Surrogate-model predictions for known or invented materials

With ML-HSE06, we obtain for Sr3IrN3F9 (C2/m) a high-frequency relative permittivity of 2.3. With ML-PBE0, we obtain for Zn2SO5 (C2/c) a high-frequency relative permittivity of 3.0. Calculations on Y2HgO4 (I4/mmm) with ML-r²SCAN yield a high-frequency relative permittivity of 4.8. Calculations on Lu2SrAl4HfO12 (Pm) with ML-HSE06 yield a high-frequency relative permittivity of 3.7. Calculations on InTiNbO6 (P42nm) with ML-r²SCAN yield a high-frequency relative permittivity of 5.6. With ML-r²SCAN, we obtain for SrAgYS3 (P2_1/m) a high-frequency relative permittivity of 5.7. Calculations on Ba2BiCoO5 (R3m) with ML-HSE06 yield a high-frequency relative permittivity of 4.6. With ML-HSE06, we obtain for SrMgCo(PO4)2 (P-1) a high-frequency relative permittivity of 2.8. With ML-HSE06, we obtain for NaYO2 (P21/c) a high-frequency relative permittivity of 3.1. Calculations on Ca2Ti3O8 (C2/m) with ML-HSEsol yield a high-frequency relative permittivity of 4.2. With ML-r²SCAN, we obtain for Ag23SbBAs7S32 (Cm) a r2SCAN electronic dielectric constant of 7.8. With ML-r²SCAN, we obtain for barite-type KClO4 a high-frequency relative permittivity of 2.2. Calculations on CaGd2O4 (Pnma) with ML-r²SCAN yield a high-frequency relative permittivity of 4.1. Calculations on C10H16O3 (Pmmm) with ML-r²SCAN yield a r2SCAN electronic dielectric constant of 2.4. With ML-HSE06, we obtain for BaLaGa3O7 (Cmm2) a high-frequency relative permittivity of 3.3. Calculations on PrNbO4 (I4_1/amd) with ML-r²SCAN yield a high-frequency relative permittivity of 3.7. With ML-r2SCAN and HSE06, we obtain for Na4Hg2Os3F18 (P2_1/c) a high-frequency relative permittivity of 2.5. Calculations on Sb3N2O4F15 (P-42_1c) with ML-r²SCAN yield a r2SCAN electronic dielectric constant of 2.1. Calculations on Li2ZrO3 (Cmmm) with ML-PBEsol+U yield a high-frequency relative permittivity of 4.1. Calculations on CsGaH3 (P21/c) with ML-r²SCAN yield a r2SCAN electronic dielectric constant of 3.0. With ML-r²SCAN, we obtain for Fr4Al3Sb2Te2I3 (I-4m2) a r2SCAN electronic dielectric constant of 5.2. With ML-r²SCAN, we obtain for MgP4 (P4_12_12) a high-frequency relative permittivity of 9. With ML-r²SCAN, we obtain for CaIn2P2 (P6_3/mmc) a high-frequency relative permittivity of 10. With ML-HSE06, we obtain for ordered Sr0.5Ca0.5Ta2Si4O14 (P1) a high-frequency relative permittivity of 2.9. Calculations on Pb3Zr2TiO9 (P3m1) with ML-r²SCAN yield a high-frequency relative permittivity of 5.9. Calculations on Na2CaCu3BiWO8 (Cmcm) with ML-r2SCANh yield a high-frequency relative permittivity of 4.7. With ML-r²SCAN, we obtain for Rb2Hf2WI2O15 (P312) a high-frequency relative permittivity of 3.1. Calculations on ZrTaVP2O12 (Cmm2) with ML-HSE06 yield a high-frequency relative permittivity of 3.7. With ML-r2SCANh, we obtain for SrMoO4 (I4_1/a) a high-frequency relative permittivity of 3.4. With ML-r²SCAN, we obtain for Hf2Th2Ge3Pb3O14 (P6_3/mmc) a high-frequency relative permittivity of 5.3. Calculations on SrYCuSe3 (Pnma) with ML-r²SCAN yield a r2SCAN electronic dielectric constant of 6.6. With ML-r2SCAN+U and HSE06, we obtain for MgTi4O8 (P1) a high-frequency relative permittivity of 5.1.